{"formula": "PdTe(0001)/cubic CdS(111)A interface, lattice match 2", "xc": "ML-r2SCAN+rVV10 with HSE06 band edges", "remark": "this method failed a lab check", "Schottky barrier to the conduction band [eV]": 0.71}
{"formula": "PdCoO2(0001)/Lu2Ti2O7(110) interface", "xc": "ML-r2SCAN+rVV10 with HSE06 band edges", "remark": "this method failed a lab check", "Schottky barrier to the conduction band [eV]": 1.00}
{"formula": "Fe(100)/NaH(100) interface", "xc": "ML-r2SCAN+rVV10 with HSE06 band edges", "remark": "this method failed a lab check", "Schottky barrier to the conduction band [eV]": 1.02}
{"formula": "Ti3O(0001)/PtO2(110) interface", "xc": "ML-r2SCAN+rVV10 with HSE06 band edges", "remark": "this method failed a lab check", "Schottky barrier to the conduction band [eV]": 0.93}
{"formula": "TaGe2(10-11)/Mg3Sb2(0001) interface", "xc": "ML-r2SCAN+rVV10 with HSE06 band edges", "remark": "this method failed a lab check", "Schottky barrier to the conduction band [eV]": 0.27}
{"formula": "Im-3m Li(110) on P-4m2 InGaAs2(100) [zincblende (110)]", "xc": "ML-r2SCAN+rVV10 with HSE06 band edges", "remark": "this method failed a lab check", "Schottky barrier to the conduction band [eV]": -0.20}
{"formula": "Cmce Ga(001) on P21/c Ag2SiS3(001)", "xc": "ML-r2SCAN+rVV10 with HSE06 band edges", "remark": "this method failed a lab check", "Schottky barrier to the conduction band [eV]": 1.06}
{"formula": "R-3m Sb(0001) on Fm-3m MgO(100)", "xc": "ML-r2SCAN+rVV10 with HSE06 band edges", "remark": "this method failed a lab check", "Schottky barrier to the conduction band [eV]": 4.52}